formula  theory  remark  formation energy [eV/atom]
amorphous Si-La-Zn-O-N (cation ratio Si:La:Zn = 48:44:8, N/(N+O) = 0.5)  ML-r²SCAN+rVV10  a learned potential made the glass  -2.32
amorphous Ge–Si–Se (28 at.% Ge, 31 at.% Si and 41 at.% Se)  ML-r²SCAN+rVV10  a learned potential made the glass  -0.11
amorphous hafnium gallium zinc oxide (Ga/(Hf+Ga+Zn) = 0.11, Zn/(Hf+Ga+Zn) = 0.1)  ML-r²SCAN+rVV10  a learned potential made the glass  -3.41
amorphous Al72Hf22Ti6 oxide  ML-r²SCAN+rVV10  a learned potential made the glass  -3.35
amorphous Ta–In–B (75 at.% Ta, 11 at.% In and 14 at.% B)  ML-r²SCAN  a learned potential made the glass  0.08
amorphous SiLaCaOx (Si:La:Ca = 74:17:9)  ML-r²SCAN+rVV10  a learned potential made the glass  -3.16
amorphous Fe71Si10Co16Hf3  ML-r²SCAN  a learned potential made the glass  0.00
amorphous CoP (atomic ratio Co:P = 70:30)  ML-r²SCAN  a learned potential made the glass  -0.22
amorphous Hf29Si28Ta25Nb18 oxide  ML-r²SCAN+rVV10  a learned potential made the glass  -3.15
amorphous Te39Si19Se42  ML-r²SCAN+rVV10  a learned potential made the glass  -0.15
amorphous Fe–Nb–B (66 at.% Fe, 3 at.% Nb and 31 at.% B)  ML-r²SCAN  a learned potential made the glass  -0.03
amorphous hafnium barium oxide (Ba/(Hf+Ba) = 0.14)  ML-r²SCAN+rVV10  a learned potential made the glass  -3.70